The following values are all machine-learning estimates of the named functional's results, rather than calculations or measurements. Some random noise has been added.

System: Fe at an interstitial site bound to a single As4V defect in germanium; functional: estimated HSE06; incremental binding energy (separate cluster and interstitial minus the combined complex, all neutral): about 2.54 eV.
Density functional theory with estimated HSE06 puts the neutral complex binding energy for Ge (Fd-3m) with one Fe atom in place of a host Ge atom sitting right next to the Te-on-Ge substitution at 1.94 eV.
For interstitial Cl held at the SV complex in germanium (remark: all defects neutral), the stepwise interstitial binding energy expected from estimated HSE06 is 2.6 eV.
With estimated HSE06, the neutral complex binding energy for SiGe, ordered as zinc blende (the real alloy is random) containing O at an interstitial site and the B-on-Si substitution as nearest neighbours is 0.3 eV.
Method: estimated HSE06; property: total vacancy-dopant binding energy; structure: a vacancy whose nearest neighbours include two C and two P in Si (Fd-3m) (remark: all defects neutral); value: 4.6 eV.
